Estimated by a model fitted to DFT

ML-estimated HSE06 gives an extra O atom between lattice sites in the first coordination shell of one Ba atom in place of a host Hf atom in baddeleyite-type HfO2 a charge-conserving binding energy for Ba_Hf(-2) + O_i(-2) → Ba_Hf–O_i(-4) of 0.04 eV.